Properties predicted by machine learning for materials that may not exist:

ML-r2SCAN run on Sr3Mg3AgPd6N2 (space group P-62m) finished: resistivity times mean free path along worst axis = 40.5 ×10⁻¹⁶ Ω m²
ML-r2SCAN run on CaTaRh2 (space group P3m1) finished: resistivity times mean free path along worst axis = 20.3 ×10⁻¹⁶ Ω m²
ML-r2SCAN run on ScY (space group P-6m2) finished: resistivity times mean free path along worst axis = 38.9 ×10⁻¹⁶ Ω m²
ML-r2SCAN run on BaLa5Ga3 (space group Pnma) finished: resistivity times mean free path along worst axis = 81 ×10⁻¹⁶ Ω m²
ML-r2SCAN+U run on AgNi2AuO4 (space group P-6m2) finished: resistivity times mean free path along worst axis = 20.9 ×10⁻¹⁶ Ω m²
ML-r2SCAN run on Ti3Rh2Ga2 (space group R-3m) finished: resistivity times mean free path along worst axis = 40.9 ×10⁻¹⁶ Ω m²
ML-r2SCAN run on Sr2Y23Bi3Pd10Rh6 (space group I4/mmm) finished: resistivity times mean free path along worst axis = 59 ×10⁻¹⁶ Ω m²
ML-r2SCAN run on MgFe4Sn (space group C2/c) finished: resistivity times mean free path along worst axis = 20.0 ×10⁻¹⁶ Ω m²